## monazite-type NdAsO4
ML-r²SCAN results
static dielectric constant: 12.0

## Au(111)/SiTe2(0001)
ML-r2SCAN+rVV10 results
remark: this method failed a lab check
work of separation: 0.96 J/m²

## Ti2FeF8 (P-1, no. 2)
ML-r2SCAN+U results
remark: without LO-TO splitting
highest zone-center phonon frequency: 610 cm⁻¹

## ZnHg2Tc2 (I4/mmm, no. 139), (0 0 1)-oriented surface
ML-r²SCAN results
surface energy: 0.44 J/m²

## Hg2As3Sb (C2)
ML-r²SCAN results
formation energy: 0.04 eV per atom

## Ca10Hf3Sn6Ge6 (Pmm2, no. 25)
ML-GGA-PBEsol results
estimated band gap: 0.00 eV

## TiMo2W6C7S2 (C2, no. 5), (0 0 1)-oriented surface
an ML model of the study of adsorption in HSE06+D4 (starting from r2SCAN's structures) results
adsorption energy of H by HSE06+D4: -0.67 eV

## Ti2TaRh3 (P4/mmm)
ML-r²SCAN results
shear modulus: 65 GPa